orthorhombic ZnGa₄Te₇ in #61
functional: ML-r2SCAN and r2SCAN+rVV10
static dielectric constant: 12

trigonal Ca₃As₂ in #164
functional: ML-r2SCAN and r2SCAN+rVV10
static dielectric constant: 15

monoclinic MgBe₃Cd₄Te₈ in #8
functional: ML-r2SCAN and r2SCAN+rVV10
static dielectric constant: 10

cubic Li₃La₃As₄ in #220
functional: ML-r2SCANh
static dielectric constant: 25

Mg2AlGeF8 in R3
functional: ML-r2SCAN+U and HSE06
static dielectric constant: 11

monoclinic GeMo₂O₈ in #15
functional: ML-r²SCAN
static dielectric constant: 12

orthorhombic Li₄Al₂Ti₅Nb₄O₂₅ in #36
functional: ML-r²SCAN
static dielectric constant: 28

orthorhombic AgZn₂AlTe₄ in #25
functional: ML-r2SCAN and r2SCAN+rVV10
static dielectric constant: 10

Mg2Mn2OS2F2 in I-4
functional: ML-r2SCAN and HSE06
static dielectric constant: 10

C7H5BrN2S in P-1
functional: ML-r²SCAN
static dielectric constant: 4.3

monoclinic Gd₂W₃O₁₂ in #15
functional: ML-r2SCAN and HSE06
static dielectric constant: 11

trigonal Ni₂In₂O₅ in #164
functional: ML-r2SCAN+U, with HSE06's ε∞
static dielectric constant: 12

orthorhombic KMgZrF₇ in #63
functional: ML-r²SCAN
static dielectric constant: 8

rhombohedral NaAcSe₂ in #166
functional: ML-r2SCAN and r2SCAN+rVV10
static dielectric constant: 13

Ca2ZrO4 in Pbam
functional: ML-r²SCAN
static dielectric constant: 19

monoclinic SnGeSi₈ in #8
functional: ML-r²SCAN
static dielectric constant: 13